Estimates for ideal, clean interfaces

Within ML-r²SCAN+rVV10, a Ta$_{2}$C(0001) (P$\bar{3}$m1)/Co$_{2}$FeAl(110) (Fm$\bar{3}$m) stack is found to have a W$_{sep}$ of 5.02 J m⁻². a SiGe(110) (F$\bar{4}$3m)/HfSe$_{3}$(001) (P2$_{1}$/m) stack was studied in ML-r²SCAN+rVV10, where its W$_{sep}$ equals 0.48 J m⁻². a Fe(110) (Im$\bar{3}$m)/Ni$_{3}$N(0001) (P6$_{3}$22) stack was studied in ML-r²SCAN+rVV10, where its W$_{sep}$ equals 4.93 J m⁻². a NiSi(111) (Pnma)/Li$_{2}$O(111) (Fm$\bar{3}$m) stack was studied in ML-r²SCAN+rVV10 (remark: this method failed a lab check: work of separation), where its W$_{sep}$ equals 1.31 J m⁻². Pm-3m CsCl(100) on Pm-3m BaSnO3(100) was studied in ML-r²SCAN+rVV10, where its W$_{sep}$ equals 0.61 J m⁻². Within ML-r²SCAN+rVV10, Ni(111) bonded to Al-terminated Ti$_{3}$AlC$_{2}$(0001) (remark: this method has passed no lab check, and failed one on pairs that react) is found to have a W$_{sep}$ of 4.38 J m⁻². Within ML-r²SCAN+rVV10, I4/mcm Ta2Si(101) on R-3m SrCN2(11-20) (remark: this method failed a lab check: work of separation) is found to have a W$_{sep}$ of 1.19 J m⁻². P4/mmm MnPt(101) on P63mc BeO(0001)A was studied in ML-r²SCAN+rVV10 (remark: this method failed a lab check: work of separation), where its W$_{sep}$ equals 2.02 J m⁻². Within ML-r²SCAN+rVV10, a MnIr(110) (P4/mmm)/TiAlN$_{2}$(110) (P4/mmm) [rock salt (100)] stack is found to have a W$_{sep}$ of 2.66 J m⁻². Within ML-r²SCAN+rVV10, a CuAu(110) (P4/mmm)/TaSe$_{3}$(001) (P2$_{1}$/m) stack is found to have a W$_{sep}$ of 1.1 J m⁻². Within ML-r²SCAN+rVV10, a ZnSiN$_{2}$(100) (Pna2$_{1}$)/YVO$_{4}$(110) (I4$_{1}$/amd) stack is found to have a W$_{sep}$ of 1.33 J m⁻². I4/mcm Nb5Si3(101) on I4/mmm KAgO(101) was studied in ML-r²SCAN+rVV10 (remark: this method failed a lab check: work of separation), where its W$_{sep}$ equals 1.84 J m⁻². Within ML-r²SCAN+rVV10, a LaRh(111) (Cmcm)/Ni(100) (Fm$\bar{3}$m) stack is found to have a W$_{sep}$ of 3.25 J m⁻². Within ML-r²SCAN+rVV10, Ca(001) bonded to Zr-terminated CaZrO$_{3}$(010) (remark: this method failed a lab check: a work of adhesion's change between two substrates) is found to have a W$_{sep}$ of 1.22 J m⁻². Within ML-r²SCAN+rVV10, a LaPt$_{2}$(111) (Fd$\bar{3}$m)/TaSe$_{3}$(001) (P2$_{1}$/m) stack is found to have a W$_{sep}$ of 2.01 J m⁻². Within ML-r²SCAN+rVV10, P6/mmm YB2(11-20) on I4/mcm Ta2B(101) is found to have a W$_{sep}$ of 4.09 J m⁻². a Pd(100) (Fm$\bar{3}$m)/LaP(100) (Fm$\bar{3}$m) stack was studied in ML-r²SCAN+rVV10 (remark: this method failed a lab check: work of separation), where its W$_{sep}$ equals 2.87 J m⁻². Within ML-r²SCAN+rVV10, a ZrMo$_{2}$(100) (Fd$\bar{3}$m)/IrO$_{2}$(100) (P4$_{2}$/mnm) stack is found to have a W$_{sep}$ of 6.12 J m⁻². Within ML-r²SCAN+rVV10, F-43m AlP(110) on Pnma LaGaO3(001) is found to have a W$_{sep}$ of 2.07 J m⁻². Within ML-r²SCAN+rVV10, a Mo$_{3}$Ge(111) (Pm$\bar{3}$n)/Mo$_{3}$Ga(100) (Pm$\bar{3}$n) stack is found to have a W$_{sep}$ of 4.96 J m⁻². Within ML-r²SCAN+rVV10, a Bi$_{3}$Se$_{4}$(0001) (R$\bar{3}$m)/NiAl(110) (Pm$\bar{3}$m) stack is found to have a W$_{sep}$ of 1.16 J m⁻². Within ML-r²SCAN+rVV10, an YGe(010) (Cmcm)/La$_{10}$Si$_{8}$O$_{3}$(10$\bar{1}$0) (P6/mmm) stack is found to have a W$_{sep}$ of 1.82 J m⁻². Within ML-r²SCAN+rVV10, Cmc21 Ge2ON2(110) on Pnma AlO2H(100) is found to have a W$_{sep}$ of 0.77 J m⁻². a GeAsSe(001) (Pnna)/LaBO$_{3}$(101) (Pnma) stack was studied in ML-r²SCAN+rVV10, where its W$_{sep}$ equals 0.36 J m⁻².